Formula, Theory, Specific interface energy γ_i [J m⁻²]
ZrW2 contact on ZnTe (110), ML-r²SCAN, 0.85
HfIr3 on Ge(001), ML-r²SCAN, 0.75